Estimated by a model fitted to DFT

Aem2 Ta3S2(010) on Cmcm Pd3S(001) by ML-predicted r2SCAN+rVV10 -> work of separation 1.45 J/m²
AlTaO4(010) [Pbcn]/RbSmSe2(0001) [R-3m] junction by ML-predicted r2SCAN+rVV10 -> work of separation 0.29 J/m²